# Approximate values from a learned model for real and hypothetical materials

Formula  Space group  System  Functional  Remark  Result
interface of Ge with Al₀.₇₅Ga₀.₂₅As₀.₉₃₇₅Sb₀.₀₆₂₅, pseudomorphic on ZnSe(001)  -  -  ML-HSE06+SOC  this method failed a lab check  electron barrier from Ge into Al₀.₇₅Ga₀.₂₅As₀.₉₃₇₅Sb₀.₀₆₂₅ 0.1 eV
GaVSe2O8  P21/c  (12-1) surface, from the bulk band edges  ML-hybrid DFT (HSE06)  -  IP 8.6 eV
interface of PbZrO₃ with PbHfₓSn₁₋ₓO₃ (x = 0.75), pseudomorphic on SrTiO₃(001)  -  -  an ML model of a dielectric-dependent hybrid+SOC  this method failed a lab check  electron barrier from PbZrO₃ into PbHf₀.₇₅Sn₀.₂₅O₃ -0.3 eV
Mg(SbO)₂(PO₄)₂  C2  -  ML-r2SCAN+U  -  hole effective mass 2.2 m₀
ordered Ba₀.₅Sr₀.₅F₂  P4/nmm  fluorine-site vacancy  ML-hybrid DFT (HSE06)  further charges may be stable  (+/0) defect level above the top of the valence band 7.2 eV
YCdInS₄  Imma  -  ML-r2SCANh  -  estimated electronic band gap 1.9 eV
4H-SiC(0001) with a PtBi₂ overlayer  -  -  ML-r2SCAN with HSE06 band edges  this method failed a lab check  n-type Schottky barrier height 1.5 eV
RbPbPO₄  Pnma  -  ML-DFT (r2SCAN)  -  bulk elastic modulus 36 GPa